Estimated by a model fitted to DFT

AcH$_2$ (111) (Fm$\bar{3}$m)/Zr$_3$GeO$_8$ (001) (I$\bar{4}$2m) interface
functional: ML-r2SCAN+rVV10
remark: this method failed a lab check: work of separation
work of separation: 1.93 J/m²